Estimates, from a fitted model

# ML-estimated band gap [electron-volts]; ML-estimated bulk modulus [GPa]
Sn$_{0.95}$In$_{0.04}$Ga$_{0.0392}$Al$_{0.0008}$Te: 0.30 36.1
cerium chromium iron oxide Ce$_{2}$CrFeO$_{6}$: 1.53 167
lanthanum manganese ruthenium oxide La$_{2}$MnRuO$_{6}$: 0.62 145
Na3TbSb2: 0.74 33.3
europium platinum aluminum sulfide EuPt$_{0.08}$Al$_{1.92}$S$_{4}$: 2.65 44.2
Ga$_{2}$Se$_{2.3}$Te$_{0.7}$: 1.97 36.4
GeMg$_{2}$S$_{4}$: 3.15 56
niobium chromium copper oxide Nb$_{2}$CrCuO$_{8}$: 1.45 152
europium manganese oxide Eu$_{0.8}$Mn$_{0.2}$O: 1.18 105
rubidium silver hafnium sulfide RbAgHfS$_{3}$: 1.99 39.3
H3C3N2.8B1.2F3: 6.06 8.9
monoclinic K$_{2}$Nd$_{2}$Sb$_{2}$Se$_{9}$ (C2/m, #12): 1.38 27.9
O$_{10}$SnTe$_{2}$Tl$_{6}$: 2.61 45.9
CdPb$_{2}$Se$_{4}$Sn: 0.73 48.1
bromosilane: 6.11 7.6
Nb1.2Ta0.8Pd3S8: 1.13 28.8
cesium lanthanum zinc selenide CsLaZnSe$_{3}$: 2.82 22.4
AgPS$_{10}$V$_{2}$: 1.40 21.6
Hg$_{2}$I$_{7}$Lu$_{6}$Se$_{21}$Y$_{9}$: 1.84 36.9
BiAs$_{0.38}$Sb$_{0.62}$O$_{4}$: 3.06 111
KNbS2O7: 3.73 24.7
AgSb$_{0.99}$Bi$_{0.01}$Se$_{2}$: 0.62 55
LaAl9Ga13As21P2: 1.71 75
gadolinium niobium tantalum sulfide GdNb$_{0.4}$Ta$_{0.6}$S$_{4}$: 1.36 77